Formula & Symmetry & Functional & Resistivity ρ at 300 K [uOhm cm] \\
\hline
monoclinic B$_4$Ca$_2$Fe$_3$Ge$_6$Y$_3$ & C2/m, No. 12 & ML-r2SCAN meta-GGA & 80 \\